Machine-learning estimates, not calculations

Formula  Space group  System  Theory  Result
CaF2  Fm-3m  interstitial Mo atoms [+3], fluorite-type  surrogate HSE06  diffusion barrier 2.4 eV
LiTaO3  R3c  Hf interstitial in the +4 charge state, rhombohedral  surrogate r2SCAN  migration barrier 2.98 eV
rutile GeO<sub>2</sub>  -  migration of the vanadium interstitial, charge state +4  surrogate r²SCAN  migration barrier 0.88 eV
ZnTe  F-43m  Ge migration by the interstitial mechanism, zinc-blende, charge 0  ML-r2SCAN  migration barrier 0.57 eV
zinc-blende GaP  -  As interstitial in charge state +1  estimated r2SCAN  activation energy for migration 0.6 eV
zinc-blende CdTe  -  W_Cd–V_Cd complex carrying total charge -2  ML-predicted r2SCAN  rate-limiting migration barrier 1.57 eV
crystalline InGaZnO4, with Ga and Zn ordered in rows  -  interstitial Bi with charge +3  ML-predicted r2SCAN  hopping barrier for long-range diffusion 1.45 eV
Ga2O3  -  -4 state of substitutional Mn on the Ga sublattice diffusing with a Ga vacancy, β-phase  surrogate r2SCAN  diffusion barrier 1.93 eV
C  Fd-3m  silver migration by the interstitial mechanism, diamond-cubic, charge 0  ML-estimated r2SCAN  migration barrier 2.04 eV
SiC  F-43m  migration of interstitial titanium, 3C, charge +3  ML-predicted r2SCAN  migration barrier 2.71 eV
Cu2O  Pn-3m  Br migration by the interstitial mechanism, cuprite, charge +1  surrogate r2SCAN  rate-limiting migration barrier 0.38 eV
YOF  R-3m  Mn in interstitial configuration in charge state +2, rhombohedral  estimated r2SCAN  diffusion barrier 2.17 eV
Sc2O3  Ia-3  Re on the Sc site paired with a Sc vacancy carrying total charge +1, bixbyite  estimated r2SCAN  activation energy for migration 3.06 eV
ZrO2  P42/nmc  Au_int^+1, tetragonal  ML-r2SCAN  long-range migration barrier 1.54 eV
zinc-blende AlAs  -  Mo_int with charge +4  estimated r2SCAN  migration barrier 1.84 eV
ZrSiO4  -  As in interstitial configuration [+1], zircon-type  ML-predicted HSE06  hopping barrier for long-range diffusion 0.69 eV